Estimates, from a fitted model

# ML-estimated static relative permittivity; ML-estimated bandgap [eV]
CoZr0.2Ti0.8O3 = 28.2 2.06
HoSnBiO5 = 28.1 3.10
RbNbCdS4 = 9.7 2.46
Ca5La4Sb4Mo2O25 = 18.4 3.28
Sr4NdB3O10 = 11.0 5.77
Si3Cl7 = 4.70 5.39
FeNaSe2 = 12.6 0.82
Ag0.18Li2.82Sb [Pmm2] = 14.0 1.36
YbPdNbO6 = 20.6 2.43
Ba2YNb0.4Ta0.6Ce0.016O6.032 = 39.2 3.97
Mg2CuO3 = 11.6 1.72
RbLaSe2S6 = 10.1 2.26
ErNbO4 = 18.2 4.95
Y5Ba2Te12 [P1] = 17.1 0.88
ordered Sr0.5Ba1.5SnO3 = 17.8 2.68
AsBaF7 = 6.7 7.08
PbH7Cl3O4 = 10.0 4.52
SmTiNbO6 = 33.5 3.54
KIn(IO3)4 = 10.6 4.17
Bi0.9Y0.1VO4 = 34.4 2.66
Mg0.1Ga1.9O3 = 11.3 5.08
LiTaMgO4 = 13.4 4.90
PbTi0.7Sn0.3O3 = 408 3.61
Sr3Ba2Si2N6 = 18.4 2.52